Properties predicted by machine learning for possibly hypothetical materials (not simulated directly)

1. Mg7SrO8 in P4/mmm, Mg migration by the vacancy mechanism, charge: 2, path: the easiest: ML-HSE06 on a learned potential's paths migration barrier 1.35 eV
2. ordered Ga0.25Al0.75N in Pmn2_1: ML-r²SCAN+rVV10 hole mass 1.55 m_e